Read every value below as a machine-learned estimate of what the stated method would give, not as a calculation or measurement. Some random noise has been added.

The short answer is that the ML-HSE06 association energy (energy cost of separating the pair) for neutral pair from neutral constituents for a vacancy of O next to Mg on Y's site in cubic Y2O3 (Ia-3) is 4.5 eV.
Here the binding energy (isolated defects minus complex) for neutral defects for C_i–Fe_i in wurtzite BeO (P63mc, No. 186) is given by ML-HSE06 as 4.9 eV.
The ML-HSE06 data give the binding energy (positive if they attract) (between neutral defects) for the (V(O) + C(O)) complex in rutile titanium(IV) oxide (P4_2/mnm) as 0.8 eV.
The ML-HSE06 functional places the binding energy of the complex (energy released on pairing) for neutral defects for the Pt_Ga–C_i pair in GaAs at 1.7 eV.
This section concerns the nickel–tellurium complex (Niᵢ–Te_{O}) in monoclinic Ga₂O₃, whose complex binding energy (neutral pair from neutral constituents, isolated defects minus complex) in ML-HSE06 is -0.6 eV.
Entry for the C–Y complex (C_Zn–Y_Zn) in zinc-blende ZnS: ML-HSE06 complex binding energy for neutral pair from neutral constituents (isolated defects minus complex) = about 2.0 eV.
The value we adopt for the ML-HSE06 complex binding energy (energy cost of separating the pair) for neutral pair from neutral constituents of F on As's site next to P on As's site in cubic BAs (F-43m) is 0.4 eV.
For the binding energy (positive if they attract) (between neutral defects) for the complex formed by Ga-site Na and Ag at an interstitial site in InGaZnO₄ (P2/m, monoclinic, ordered alloy phase), the ML-HSE06 value is 3.4 eV.
